compound; symmetry; system; theory; remark; result
non-crystalline Al0.76Mg0.16Si0.08O1.46; -; -; ML-r²SCAN+rVV10; a learned potential made the glass; formation energy -3.17 eV/atom
non-crystalline Si0.93Li0.07O1.895; -; -; ML-r²SCAN+rVV10; a learned potential made the glass; Young's modulus 69 GPa
ThO2 (110) (fluorite structure) with a Co (0001) overlayer; -; -; ML-r²SCAN+rVV10 with HSE06 band edges; -; electron Schottky barrier 2.95 eV
cubic KZnF3 (100)/orthorhombic Cr3C2 (001) junction; -; -; ML-r²SCAN+rVV10; this method failed a lab check; work of separation 1.82 J/m2
ScGa2AsSe3; #1; temperature: 300; ML-r²SCAN+rVV10; -; lattice contribution to the thermal conductivity at 300 K (directional average, single isotope per element, r2SCAN + BTE) 5.2 W/(m·K)
single-layer SnSe2 supported on Ti (0001); -; -; ML-r²SCAN+rVV10 with HSE06 band edges; this method failed a lab check; electron Schottky barrier 0.66 eV
non-crystalline As0.15Se0.7S0.15; -; -; ML-r²SCAN+rVV10; a learned potential made the glass; mass density ρm 3.95 g/cm3
CeBaN2; #174; -; ML-r²SCAN; -; me* 2.04 m₀
SnS2; #166; H_i defect; ML-HSE06; further charges may be stable; (+1/0) CTL above the VBM 2.07 eV
Al0.0625Ga0.9375As0.5Sb0.5/In0.875Al0.125As0.0625P0.9375 on In0.4375Ga0.5625As(001); -; -; ML-HSE06 + spin-orbit coupling; this method failed a lab check; conduction band offset Ec(second layer) − Ec(first layer) -0.11 eV
I-42d CdSnP2(110) on R-3m SrCN2(11-20); -; -; ML-r²SCAN+rVV10 with HSE06 band edges; -; valence band offset Ev(film) − Ev(substrate) 1.53 eV
NbRbSi2O7; #100; -; ML-r²SCAN; -; hole effective mass 2.51 m₀